A fitted model's guesses for real and hypothetical materials (not first-principles results).

When the (110) surface of Sn2SeS (Pmc21) is calculated with ML-r2SCAN+rVV10, the estimated surface band gap is 0.9 eV. When a (10-1) slab of Cs3CaN18 (P-1, #2) is calculated with ML-r2SCAN meta-GGA, the estimated surface band gap is 3.1 eV. When the (311) surface of KBa2IO6 (Fm-3m) is calculated with ML-r2SCAN meta-GGA, the estimated surface band gap is 3.0 eV. We ran ML-r2SCAN+U on a (01-1) slab of Co2As3O10 (P-1, #2) and found that its estimated surface band gap is 0.7 eV. We ran ML-r2SCAN meta-GGA on a (10-10) slab of InBeSc3O7 (P6_3, #173) and found that its estimated surface band gap is 3.4 eV. When a (110) slab of Co2BaSi2O7 (C2/c, #15) is calculated with ML-r2SCAN+U, the estimated surface band gap is 2.9 eV. We ran ML-r2SCAN+U+rVV10 on a (110) slab of WTl2F6 (C2/m, #12) and found that its estimated surface band gap is 2.2 eV. We ran ML-r2SCAN meta-GGA on a (110) slab of Al2Ba3O5F2 (I4/mmm, #139) and found that its estimated surface band gap is 3.1 eV. We ran ML-r2SCAN+rVV10 on the (001) surface of Ag2CdSnTe4 (I-42m) and found that its estimated surface band gap is 0.1 eV. We ran ML-r2SCAN+U on a (110) slab of Sn2CrScMgO8 (I4_1/a, #88) and found that its estimated surface band gap is 1.9 eV. We ran ML-r2SCAN+rVV10 on a (010) slab of TaOF3 (P2_12_12_1, #19) and found that its estimated surface band gap is 4.7 eV. We ran ML-r2SCAN meta-GGA on a (100) slab of ZnNaCsGeP4 (I-4, #82) and found that its estimated surface band gap is 1.0 eV.